Predictions of a model fitted to DFT for possibly hypothetical materials (not simulated directly):

At the ML-DFT (r2SCAN) level, Os2VAs (Fm-3m) shows a rigidity modulus of 98 GPa.

According to ML-DFT (r2SCAN), yttrium in tantalum at 500 K has a grain boundary segregation free energy of -0.97 eV.

At the ML-DFT (r2SCAN) level, the Ge–Ac exchange defect in Ac$_{2}$Ge$_{2}$O$_{7}$ (Pa$\bar{3}$) (charge: 0) shows a formation energy of a pair of neighbouring anti-site defects of 4.69 eV.

At the ML-r2SCAN+rVV10 level, amorphous Zr66Sr34 oxide (remark: a learned potential made the glass) shows a formation energy per atom (E$_{form}$) of -3.56 eV/atom.

At the ML-r2SCAN+U level, ZnNi8Co3(PO4)8 (P1) shows an enthalpy of formation of -2.02 eV/atom.

At the ML-r2SCAN+U and HSE06 level, Rb$_{2}$Mn$_{2}$AlCr$_{7}$O$_{22}$ (P$\bar{1}$) shows an optical dielectric constant of 4.13.

According to ML-r2SCAN and r2SCAN+rVV10, Li$_{6}$La$_{2}$Si$_{11}$As$_{8}$ (P$\bar{1}$) has an optical dielectric constant of 11.3.

At the ML-DFT (r2SCAN) level, LaThSbO$_{6}$ (C2/m) shows an electron effective mass m* of 0.69 mₑ.

At the ML-r2SCAN+rVV10 level, the SnPS$_{3}$ homobilayer (remark: this method failed a lab check) shows a work of separation of 0.241 J/m2.

At the ML-r2SCAN+rVV10 with HSE06 band edges level, As on Te's site in TeO2 (C2/c) (in the growth that favours it most) (remark: further charges may be stable) shows a formation energy with the Fermi level at midgap of 0.87 eV.

At the ML-r2SCAN with HSE06 band edges level, antisite phosphorus on the barium sublattice in CsBaP (F$\bar{4}$3m) (in the growth that favours it most) (remark: further charges may be stable) shows a formation energy with the Fermi level at midgap of 1.97 eV.

At the ML-r2SCAN+rVV10 level, bcc Na(110)/trigonal BaMg$_{2}$P$_{2}$(0001) (remark: this method failed a lab check) shows a work of separation of 0.58 J/m2.

According to ML-DFT (r2SCAN), a-SiO$_{2}$/(Tb,B)O$_{x}$/a-HfO$_{2}$ (Tb:B = 75:25 in the interlayer) (remark: a learned potential made the glass; this method failed a lab check; the HfO2 is largely crystalline) has a threshold voltage shift of -0.330 V.

According to ML-r2SCANh, RbTlSnGeTeS4 (P-1) (remark: without LO-TO splitting) has a maximum zone-center phonon frequency (no LO-TO splitting) of 406 cm^-1.

At the ML model of the study of adsorption in HSE06+D4 (starting from r2SCAN's structures) level, the (0001) face of SrMg$_{3}$Cd$_{2}$ (P6/mmm) shows a ΔE$_{ads}$(OH) at the HSE06-D4 level of -1.96 eV.

At the ML-DFT (r2SCAN) level, Zr$_{9}$Mn$_{4}$C (P6$_{3}$/mmc) shows a rigidity modulus of 47.4 GPa.

At the ML-DFT (r2SCAN) level, crystalline Hf3MoN4 on amorphous Al2O3 with 7 O/nm² between them (remark: a learned potential made the glass) shows an unrelaxed work of adhesion of 4.35 J/m2.

At the ML-DFT (r2SCAN) level, LaZn on a Si(110) substrate, with S segregation shows a specific interface energy γ$_{i}$ of -1.07 J/m2.

At the ML-DFT (r2SCAN) level, amorphous boron gallium oxynitride (B$_{0.52}$Ga$_{0.48}$O$_{0.6}$N$_{0.6}$) (remark: a learned potential made the glass) shows a zero-frequency dielectric constant of 8.5.

According to ML-DFT (r2SCAN), the (10-12) surface of HfTiF2 (P63/mmc) has a surface energy γ of 0.89 J/m2.

According to ML-DFT (r2SCAN), a Ru$_{3}$La/amorphous HfO$_{2}$ gate stack (remark: a learned potential made the glass) has an unrelaxed work of adhesion of 2.54 J/m2.

According to ML-r2SCAN+rVV10 with HSE06 band edges, Cr(110) on MgGa2O4(001) (spinel structure) has a φ$_{Bn}$ of 1.02 eV.

According to ML-r2SCAN+D4, praseodymium indate (P6$_{3}$cm) has a rigidity modulus of 57 GPa.

At the ML model of the study of a defect (r2SCAN+rVV10, against HSE06's band edges, with one trapped carrier's self-interaction removed) level, Ge on Te's site in MgCd3Te4 (Amm2) (remark: further charges may be stable) shows a formation energy of the defect with the Fermi level at mid-gap, under growth conditions that favour it of 2.12 eV.

At the ML-hybrid DFT (HSE06) level, Tl$_{2}$Ag$_{2}$SnTe$_{4}$ (P2/c) shows a predicted electronic band gap of 0.10 eV.

At the ML-HSE06 with spin-orbit coupling where it matters, over all directions level, CaHgTi$_{2}$O$_{6}$ (R3) shows an electron effective mass m* of 1.07 mₑ.

According to ML-r2SCAN+rVV10 with HSE06 band edges, P63/mmc Tb(10-10) on P21/c LaTaO4(001) (remark: this method failed a lab check; 4f levels left out) has a φ$_{Bn}$ of 0.55 eV.

At the ML-hybrid DFT (HSE06) level, Tm$_{2}$UO$_{6}$ (I4/mmm) (remark: 4f levels left out) shows a predicted electronic band gap of 2.93 eV.

According to ML-DFT (r2SCAN), Hf$_{5}$Ti$_{4}$N$_{10}$ (P2/m) has a compression modulus of 255 GPa.

At the ML-DFT (r2SCAN) level, largely disordered AlCd on amorphous HfO2 (remark: a learned potential made the glass) shows an unrelaxed work of adhesion of 1.81 J/m2.

According to ML-HSE06 + SOC, the GaSb/InP$_{1-x}$Sb$_{x}$ (x = 0.375) interface on a (001) InAs substrate (remark: this method failed a lab check) has a conduction band lineup (second layer measured from the first layer) of -0.49 eV.

At the ML-r2SCAN+rVV10 with HSE06 band edges level, a fcc Au(110)/cubic MgSe$_{2}$(100) Schottky contact (remark: this method failed a lab check) shows a φ$_{Bn}$ of 1.47 eV.